Compound  Functional  Remark  Work of separation (WoS) [J m-2]
cubic CeO2(110) grown on tetragonal BaSrTi2O6(110) [perovskite (100)]  ML-r2SCAN+rVV10  this method failed a lab check  1.98
Imm2 Cu2GeTe3(010) on Amm2 BaTiO3(100)  ML-r2SCAN+rVV10  this method failed a lab check  0.38
tetragonal Nb21S8(100) grown on cubic Sc2O3(110)  ML-r2SCAN+rVV10  this method failed a lab check  1.75
fcc Co(111) grown on hexagonal Tc(0001)  ML-r2SCAN+rVV10  this method failed a lab check  5.09